Estimates, from a fitted model

# ML-estimated Young modulus [GPa]; ML-estimated θ_D [kelvin]
Ti0.2V0.8N | 370, 752
KSiAl | 56, 353
Ti0.1666Nb0.0034Ta0.79V0.04C | 519, 626
O7Pr2Ti2 | 220, 500
Ga<sub>0.06</sub>Ge<sub>0.94</sub>Cu<sub>2</sub>Se<sub>3</sub> | 56, 240
Ti<sub>3</sub>NbSn<sub>2</sub>N<sub>2</sub> (P3m1) | 200, 384
GeTl<sub>4</sub>Se<sub>4</sub> | 19, 113
Zr<sub>0.81</sub>W<sub>0.19</sub>C | 430, 645
VGe | 230, 480
Nd<sub>2</sub>Ge<sub>2</sub>S<sub>7</sub> | 61, 272
Ti0.08W0.92C | 595, 639
ZrMn<sub>4</sub>C<sub>4</sub>N (Fm-3m) | 300, 630
Ti<sub>0.28</sub>Nb<sub>0.72</sub>C | 500, 829
Ta<sub>0.05</sub>Hf<sub>0.95</sub>C<sub>0.94</sub> | 450, 557
Lu<sub>10</sub>Ni<sub>0.97</sub>Al<sub>3.03</sub> | 90, 221
MoPt<sub>2</sub>B<sub>4</sub> | 300, 439